Within ML-r2SCANh, orthorhombic O32Sn4Sr23Zn (Cmmm) is found to have a static dielectric constant of 16.5. Within ML-HSE06 + SOC, InAs0.875P0.125/In0.0625Al0.9375As0.125P0.875 on InAs0.5625P0.4375(001) (remark: this method failed a lab check) is found to have an electron barrier from the first layer into the second of 0.49 eV. a PdBi2 contact to monolayer PtTe2 was studied in ML-r2SCAN+rVV10 with HSE06 band edges (remark: this method failed a lab check), where its electron barrier equals 0.54 eV. amorphous Ti44Nb28Al20La8 oxide was studied in ML-r2SCAN+rVV10 (remark: a learned potential made the glass), where its formation energy equals -3.20 eV/atom.